amorphous Sn13.8Al9.8In8.4Si4.4O63.6
functional: ML-r2SCAN with HSE06's shift
remark: a learned potential made the glass; this method failed a lab check
predicted E_Tauc: 3.0 eV

Al2Zn2FeCu3Rh3 (space group P4/mmm)
functional: ML-r2SCAN
formation energy per atom: -0.4 eV/atom

monolayer GeS on Fe(100)
functional: ML-r2SCAN+rVV10 with HSE06 band edges
remark: this method failed a lab check
electron Schottky barrier: 1.0 eV

trigonal Ba1 Ca1 O2 Te2 Zn2 (space group P3m1), for T = 300 K
functional: ML-r2SCAN
isotopically pure lattice thermal conductivity: 4 W/m·K

monoclinic As2 Pd1 (space group P2_1/c)
functional: ML-GW (G₀W₀@HSE06)
predicted band gap: 0.4 eV

trigonal K1 O12 Rb1 Se2 Ta2(0001) (space group P312)
functional: ML-r2SCAN
ionisation energy: 5.7 eV

Y3Mg7Mn4 (space group P4/nmm)
functional: ML-r2SCAN
predicted band gap: 0.0 eV

triclinic Co1 Ir2 Mn6 Rh3(111) (space group P1)
functional: ML-r2SCAN
vacuum work function: 4.2 eV

amorphous silver-selenium (6 at.% Ag and 94 at.% Se)
functional: ML-r2SCAN+rVV10
remark: a learned potential made the glass
ΔE_form: 0.1 eV/atom

NbIr(100) [P4/mmm]/bismuth oxytelluride (103) [I4/mmm] stack, coincidence cell 2
functional: ML-r2SCAN+rVV10 with HSE06 band edges
remark: this method failed a lab check
electron Schottky barrier: -0.4 eV

Ag5Sn3 (space group C2/c)
functional: ML-r2SCAN
predicted band gap: 0.0 eV

orthorhombic Ru1 Se1 Te1 (space group Pmn2_1)
functional: ML-HSE06
predicted band gap: 1.0 eV

hexagonal Br1 F3 Ni1 (space group P-6m2)
functional: ML-PBE0
remark: without LO-TO splitting
top zone-centre optical mode: 523 cm-1

Si3Ge(110) [P-4m2] [diamond structure (100)]/magnesium oxide (100) [Fm-3m] interface, coincidence cell 2
functional: ML-r2SCAN+rVV10
remark: this method failed a lab check
W_sep: 0.7 J/m^2

tungsten diselenide monolayer in contact with molybdenum(111)
functional: ML-r2SCAN+rVV10
unrelaxed work of separation W_sep: 1.3 J/m^2

monoclinic N7 Sc6 Sn1 (space group C2/m)
functional: ML-r2SCAN
intrinsic resistivity at 300 K: 40 uOhm cm